ML estimates (not first-principles results).

We ran ML-r2SCAN+rVV10 on K3TlBr4 in I4/mmm and found that its bulk modulus K is 18.1 GPa. We ran ML-r2SCAN+rVV10 on bilayer CoO (remark: this method failed a lab check) and found that its work of separation is 0.466 J/m². We ran ML-r2SCAN on Ca$_{4}$Tb$_{6}$Cu$_{2}$Ni$_{2}$Pd$_{5}$ in P4/mmm and found that its bulk modulus K is 64 GPa. We ran ML-r2SCAN with HSE06 band edges on a missing S atom in Ca$_{2}$Nb$_{5}$AsS$_{8}$O$_{5}$ in P2$_{1}$3 (remark: further charges may be stable) and found that its acceptor level (0/-) above E$_{v}$ is 1.79 eV. We ran ML-r2SCAN+rVV10 on β-NaFeO2-structured LiGaO$_{2}$(100) covered by Ni(001) (remark: this method failed a lab check) and found that its work of separation is 2.23 J/m². When a Pb(110) contact to ML arsenene is calculated with ML-r2SCAN+rVV10, the work per unit area to rigidly separate the interface is 0.42 J/m². We ran ML-r2SCAN on Pt$_{2}$CoAl in P4/mmm and found that its estimated band gap is 0.00 eV. When the interface of In$_{0.0625}$Ga$_{0.9375}$As$_{0.625}$P$_{0.375}$ with Al$_{0.9375}$Ga$_{0.0625}$As, strained to In$_{0.3125}$Ga$_{0.6875}$P (001) is calculated with ML-HSE06 + spin-orbit coupling (remark: this method failed a lab check), the valence band offset (first layer relative to the second layer) is 0.35 eV. When copper chromium disulfide(11-20) in R3m (from the bulk band edges) is calculated with ML-r2SCAN, the ionization energy is 5.36 eV. We ran ML-r2SCAN on ScGaIn$_{11}$ in C2/m and found that its free-carrier plasma frequency is 5.52 eV. When TiNi3 in P63/mmc is calculated with ML-r2SCAN, the ρ(300 K) is 21.1 uOhm cm. We ran ML-HSE06 on Cd3Te2S in P3m1 and found that its estimated band gap is 0.95 eV.